Surrogate-model predictions

* monoclinic HfO2, Lu replacing a Hf atom paired with a vacancy on the Hf site: surrogate HSE06 binding energy of the pair in charge state -3 -0.02 eV
* monoclinic ZrO2 (P21/c), P on the Zr sublattice with the Zn_Zr substitutional defect as its nearest neighbour: estimated HSE06 binding energy for all-neutral constituents 4.07 eV
* 4H-SiC, Ga_Si-Cl_i pair: estimated HSE06 binding energy (positive if they attract) (Ga_Si(-1) + Cl_i(+1) → Ga_Si–Cl_i(0)) 0.83 eV
* monoclinic Ga2O3, C_O-Sr_Ga complex: ML-predicted HSE06 pair binding energy for a Fermi level at the host's own trapped hole's level 0.45 eV
* rutile GeO2, O-site Br with an adjacent O vacancy [+1]: surrogate HSE06 long-range migration barrier 3.77 eV
* diamond cubic Si (Fd-3m), defect pair of the vanadium interstitial and a substitutional silver dopant: estimated HSE association energy for (Ag_Si-vanadium_i)′ formed from Ag_Si′ + vanadium_i^{×} (energy cost of separating the pair) 1.91 eV
* wurtzite AlN, Sn on Al's site next to interstitial O: ML-predicted HSE06 (remark: shallow levels aren't counted) ε(+1/-1) − E_V 2.4 eV
* α-Al2O3, Be_Al-O_i pair: ML-estimated HSE06 binding energy for E_F pinned at mid-gap 0.65 eV
* bixbyite In2O3 (Ia-3), Sc substituting for In with one Si atom in place of a host In atom as its nearest neighbour: ML-estimated HSE06 (remark: shallow levels aren't counted) +2/+1 thermodynamic level (from VBM) 0.52 eV
* zinc-blende InP, As on In's site next to Ti on In's site: ML-predicted HSE06 (remark: shallow levels aren't counted) position of the +1/0 level above the VBM 1.06 eV
* alpha-quartz SiO2, Ca_Si substitutional defect in the first coordination shell of substitutional Be on the Si site: surrogate HSE06 (remark: shallow levels aren't counted) +1/0 ionization level above the VBM 1.12 eV
* wurtzite ZnO, Zn on O's site next to a vacancy of O: estimated HSE06 binding energy of the neutral pair 0.89 eV